Values estimated by a neural network for possibly hypothetical materials.

the MgAu(100)/AgGaTe2(101) interface was studied in ML-r2SCAN+rVV10 with HSE06 band edges (remark: this method failed a lab check), where its electron barrier equals 0.45 eV.

Within ML-r2SCAN+rVV10, amorphous As37Sb21In16Se26 (remark: a learned potential made the glass) is found to have a formation energy of -0.12 eV/atom.

Within ML-r2SCAN, Ni3Ge2Pt17 in Imma, No. 74 is found to have a predicted band gap of 0.00 eV.

Mo_Sc in Sc2(SiN2)3 in R-3c, No. 167 was studied in ML-DD-RSH-CAM (remark: further charges may be stable), where its transition level above valence band (0/-1) equals 3.87 eV.

Within ML-HSE06 + spin-orbit coupling, the InxGa1−xAs (x = 0.5)/Zn0.0625Cd0.9375S0.9375Se0.0625 heterojunction, coherently strained to (001)-oriented InP (remark: this method failed a lab check) is found to have an electron barrier from the first layer into the second of 0.09 eV.

Within ML-GW (G0W0 from r2SCAN), Cu2Ge3IrO11 in Pna21, No. 33 is found to have a predicted band gap of 1.40 eV.

Within ML-r2SCAN, ZnGeP2S6O2 in P-1, No. 2 is found to have a static dielectric constant of 6.41.

Sr2PtCu6Ga in P-6m2, No. 187 was studied in ML-r2SCAN, where its predicted band gap equals 0.00 eV.

I41/a CaMoO4(112) on P3121 AlAsO4(0001) was studied in ML-r2SCAN+rVV10 with HSE06 band edges, where its valence offset (film less substrate) equals 0.42 eV.

La_Sr in Sr2ZnCoO4 in P1, No. 1 was studied in ML-DD-RSH-CAM (remark: further charges may be stable), where its transition level above valence band (+1/0) equals 4.51 eV.

C_O in SrSi2O5 in Pnma, No. 62 (in the growth that favours it most) was studied in ML-r2SCAN with HSE06 band edges (remark: further charges may be stable), where its formation energy with Fermi level in mid gap equals 4.07 eV.

Within ML-r2SCAN+rVV10, a-Ga5B46Te30Se19 (remark: a learned potential made the glass) is found to have a density of 4.57 g/cm³.

Zr_Sc in Sc3GaO6 in R-3, No. 148 was studied in ML-r2SCAN with HSE06 band edges (remark: further charges may be stable), where its transition level above valence band (+1/0) equals 5.48 eV.

Bi(01-12)/1L HfS2 was studied in ML-r2SCAN+rVV10 with HSE06 band edges (remark: this method failed a lab check), where its electron barrier equals 0.26 eV.

Within ML-r2SCAN, a-SiO2/a-HfO2 (oxide layer: 50% Eu + 50% Sr) (remark: a learned potential made the glass; this method failed a lab check; the HfO2 is largely crystalline) is found to have a threshold shift of -0.844 V.

Within ML-r2SCAN, an ErAs/AlN(000-1) Schottky contact is found to have an interface energy of 2.10 J/m².